Properties predicted by machine learning for possibly hypothetical materials (not calculations)

Ru5InSi4 (P4/mmm)
functional: ML-r2SCAN meta-GGA
unscreened plasma frequency: 5.44 eV

PuS2 (plutonium disulfide) (P4/nmm)
functional: ML-r2SCAN, from the Fermi surface
directionally averaged Drude plasma energy: 3.94 eV

HfO2-TiO2-Al2O3 glass (molar ratio 82.3:13.5:4.2)
functional: ML-r2SCAN+rVV10
remark: a learned potential made the glass
ΔE_form: -3.65 eV atom⁻¹

ZrNi6Sn(110) (P4/mmm)
functional: ML-r2SCAN meta-GGA
workfunction: 4.22 eV

Si0.72Mg0.28O0.25N0.98 glass
functional: ML-r2SCAN+rVV10
remark: a learned potential made the glass
E-modulus: 198 GPa

CrNi4Mo3O16 (I4/mcm)
functional: ML-HSE06 hybrid DFT
ΔHf: -1.62 eV atom⁻¹

B2O3–SiO2–TiO2 glass (31.6 mol% B2O3, 53.9 mol% SiO2, 14.5 mol% TiO2)
functional: ML-r2SCAN meta-GGA
remark: a learned potential made the glass
zero-frequency dielectric constant: 4.30

Ge3Ir2S3 (R-3), (11-20) surface
functional: ML-r2SCAN+rVV10
VBM depth below vacuum: 5.10 eV